Within ML-DFT-r2SCAN, InSn3Zr12 (P4/mmm) is found to have an imaginary part of the dielectric constant due to interband transitions at 1.25 eV of 33.4.